{"formula": "As4 Ge2 Mg1 Zn1", "sg": "I-4, tetragonal", "case": "V_Mg, under the most favorable growth conditions for the defect", "xc": "ML-r²SCAN+rVV10 with HSE06 band edges", "remark": "further charges may be stable", "formation energy with the Fermi level at midgap [eV]": 1.46}